Estimated by a model fitted to DFT

ML-estimated r2SCAN+rVV10 run on Im-3m Fe(100) on P63/mmc Os(0001) finished: work of separation = 5.03 J m⁻²
ML-estimated r2SCAN+rVV10 run on Fm-3m HoAs(100) on Im-3m V(100) finished: work of separation = 2.74 J m⁻²
ML-estimated r2SCAN+rVV10 run on hexagonal Ta5N6 (0001) covered by tetragonal CuAu (110) finished: work of separation = 2.71 J m⁻²
ML-estimated r2SCAN+rVV10 run on perovskite SrBiO3 (010) covered by cubic CdF2 (110) finished: work of separation = 1.15 J m⁻²
ML-estimated r2SCAN+rVV10 run on tetragonal Hf2Si (001) covered by C15 NdPt2 (111) finished: work of separation = 3.69 J m⁻²
ML-estimated r2SCAN+rVV10 run on Pm-3m BaMoO3(100) on I-43d Y2C3(100) finished: work of separation = 2.73 J m⁻²
ML-estimated r2SCAN+rVV10 run on Ni(111) on TaN-ended TaN(10−11) (tungsten carbide structure) (remark: this method has passed no lab check, and failed one on pairs that react) finished: work of separation = 3.91 J m⁻²
ML-estimated r2SCAN+rVV10 run on orthorhombic BaPdS2 (010) covered by cubic K2PdCl6 (111) finished: work of separation = 0.67 J m⁻²
ML-estimated r2SCAN+rVV10 run on tetragonal RbAgO (101) covered by rhombohedral B13C2 (01-12) (remark: this method failed a lab check: work of separation) finished: work of separation = 1.39 J m⁻²
ML-estimated r2SCAN+rVV10 run on Pm-3n V3Si(100) on I4/mmm WSi2(001) finished: work of separation = 4.44 J m⁻²
ML-estimated r2SCAN+rVV10 run on rhombohedral BaNiF6 (10-10) covered by cubic Mo3Ge (100) (remark: this method failed a lab check: work of separation) finished: work of separation = 2.69 J m⁻²
ML-estimated r2SCAN+rVV10 run on rhombohedral Ti8C5 (0001) covered by cubic La (111) finished: work of separation = 3.22 J m⁻²